* amorphous tin-silicon-selenium-sulfur (15 at.% Sn, 6 at.% Si, 5 at.% Se and 74 at.% S): ML-r2SCAN+rVV10 (remark: a learned potential made the glass) density 2.90 g/cm³
* amorphous Hf-Zr-Al-O (cation ratio Hf:Zr:Al = 75:17:8): ML-r2SCAN+rVV10 (remark: a learned potential made the glass) density 8.46 g/cm³
* amorphous Ti57Si43 oxide: ML-r2SCAN+rVV10 (remark: a learned potential made the glass) density 3.01 g/cm³
* amorphous Sn57Hf43 oxide: ML-r2SCAN+rVV10 (remark: a learned potential made the glass) density 7.77 g/cm³
* amorphous antimony-selenium-sulfur (4 at.% Sb, 73 at.% Se and 23 at.% S): ML-r2SCAN+rVV10 (remark: a learned potential made the glass) density 3.82 g/cm³
* amorphous Ga50Sb22Te17Se11: ML-r2SCAN+rVV10 (remark: a learned potential made the glass) density 5.50 g/cm³
* amorphous hafnium-tellurium-sulfur (63 at.% Hf, 4 at.% Te and 33 at.% S): ML-r2SCAN+rVV10 (remark: a learned potential made the glass) density 11.46 g/cm³
* amorphous Fe45La36B19 oxide: ML-r2SCAN+rVV10 (remark: a learned potential made the glass) density 5.36 g/cm³
* amorphous (La0.6Sc0.4)2O3: ML-r2SCAN+rVV10 (remark: a learned potential made the glass) density 5.50 g/cm³
* amorphous Bi-Zr-O (cation ratio Bi:Zr = 56:44): ML-r2SCAN+rVV10 (remark: a learned potential made the glass) density 7.24 g/cm³
* amorphous (Si0.71Sn0.29)O2: ML-r2SCAN+rVV10 (remark: a learned potential made the glass) density 3.29 g/cm³
* amorphous Zr63Ni28Y9: ML-r2SCAN (remark: a learned potential made the glass) density 6.76 g/cm³
* amorphous Hf-doped SrO (4 cation % Hf): ML-r2SCAN+rVV10 (remark: a learned potential made the glass) density 4.56 g/cm³
* amorphous In-Si-Hf-O (cation ratio In:Si:Hf = 53:30:17): ML-r2SCAN+rVV10 (remark: a learned potential made the glass) density 5.98 g/cm³
* amorphous Al-La-P-O (cation ratio Al:La:P = 60:36:4): ML-r2SCAN+rVV10 (remark: a learned potential made the glass) density 4.47 g/cm³
* amorphous Sn41Al10Se49: ML-r2SCAN+rVV10 (remark: a learned potential made the glass) density 5.09 g/cm³
* amorphous Al16.2Si10.9Ti10.6O52.3N10: ML-r2SCAN+rVV10 (remark: a learned potential made the glass) density 3.18 g/cm³
* amorphous In-Ga-Sn-Si-O (cation ratio In:Ga:Sn:Si = 37:25:19:19): ML-r2SCAN+rVV10 (remark: a learned potential made the glass) density 5.58 g/cm³
* amorphous Sb29In37As34: ML-r2SCAN+rVV10 (remark: a learned potential made the glass) density 6.23 g/cm³
* amorphous Y-doped MgO (8 cation % Y): ML-r2SCAN+rVV10 (remark: a learned potential made the glass) density 3.19 g/cm³
* amorphous Zr68B18Hf14: ML-r2SCAN (remark: a learned potential made the glass) density 7.40 g/cm³
* amorphous iron-cobalt-phosphorus (58 at.% Fe, 29 at.% Co and 13 at.% P): ML-r2SCAN (remark: a learned potential made the glass) density 7.64 g/cm³
* Si0.71B0.21Al0.08O1.067N0.525 glass: ML-r2SCAN+rVV10 (remark: a learned potential made the glass) density 2.44 g/cm³
* amorphous Ni43Ti19Al31P7: ML-r2SCAN (remark: a learned potential made the glass) density 5.69 g/cm³